Crystal, Method, Remark, Separation work [J m⁻²]
CuAu(101) on Mo2N(001) (anti-anatase structure), ML-r2SCAN+rVV10, this method failed a lab check, 2.8
Nb(110) deposited on OsO2(101), ML-r2SCAN+rVV10, this method failed a lab check, 4.8
CuPd(110) deposited on N-terminated Ta2N(0001), ML-r2SCAN+rVV10, this method failed a lab check, 2.2
Sr(111) deposited on YAlO3(010), ML-r2SCAN+rVV10, this method failed a lab check, 2.3
Rh(111) deposited on MoB(110), ML-r2SCAN+rVV10, this method failed a lab check, 4.6
Cd(0001) deposited on tetragonal zirconia-type ZrO2(101), ML-r2SCAN+rVV10, this method failed a lab check, 0.5
Sn(100) deposited on KCl(110), ML-r2SCAN+rVV10, this method failed a lab check, 0.3
W(110) deposited on SrSnO3(001), ML-r2SCAN+rVV10, this method failed a lab check, 3.2
Mg(0001) deposited on WO2(111), ML-r2SCAN+rVV10, this method failed a lab check, 1.6
Fe(110) on CoSi2(111) (fluorite structure), ML-r2SCAN+rVV10, this method failed a lab check, 4.2
Ni(001) deposited on YOF(0001), ML-r2SCAN+rVV10, this method failed a lab check, 0.6
Al3Sc(111) deposited on VB(101), ML-r2SCAN+rVV10, this method failed a lab check, 3.4
In(101) deposited on ReB2(10−10), ML-r2SCAN+rVV10, this method failed a lab check, 2.5
W(110) deposited on Ta2O5(110), ML-r2SCAN+rVV10, this method failed a lab check, 1.7
Ba(110) on Si-ended CoSi(111) (FeSi structure), ML-r2SCAN+rVV10, this method failed a lab check, 2.3
CoAl(110) deposited on Ti-terminated PbTiO3(100), ML-r2SCAN+rVV10, this method failed a lab check, 1.5
Bi(0001) deposited on Al-terminated LiAlO2(101), ML-r2SCAN+rVV10, this method failed a lab check, 0.4
RuAl(110) on Pb-ended PbTiO3(100) (tetragonal perovskite structure), ML-r2SCAN+rVV10, this method failed a lab check, 1.0
Pt3Sn(111) deposited on HfSi(210), ML-r2SCAN+rVV10, this method failed a lab check, 3.5
Pt(111) on La-ended La2SiO5(010) (X1 oxyorthosilicate structure), ML-r2SCAN+rVV10, this method failed a lab check, 1.1
Ir(001) on VB(111) (CrB structure), ML-r2SCAN+rVV10, this method failed a lab check, 5.7
Ta(110) deposited on SrSnO3(001), ML-r2SCAN+rVV10, this method failed a lab check, 3.8
Rh(001) deposited on Pt2Si(101), ML-r2SCAN+rVV10, this method failed a lab check, 3.6
Bi(0001) deposited on NiSi(011), ML-r2SCAN+rVV10, this method failed a lab check, 1.0